## Si3Ge3P8 (C2/m), (20-1) surface
ML-r²SCAN results
specific surface energy: 0.34 J m⁻²

## Ag2 Be1 Ge1 S4 (I-4, #82), (110) surface
ML-r²SCAN results
specific surface energy: 0.56 J m⁻²

## Cr1 Si1 Te1 (I4/mmm, #139), (001) surface
ML-r2SCAN+rVV10 results
specific surface energy: 0.18 J m⁻²

## Br1 Ni1 S1 (Pmmn, #59), (010) surface
ML-r2SCAN+rVV10 results
specific surface energy: 0.18 J m⁻²